Estimates, from a fitted model

ML-estimated linear thermal expansion coefficient [Ca0.8Zn0.2F2] = 16.3 10⁻⁶/K